pyroxene-type BiGaO3(010) on top of orthorhombic Bi2SiO5(100) / ML-r2SCAN+rVV10 (remark: this method failed a lab check) / ideal work of separation (W_sep): 0.8 J/m²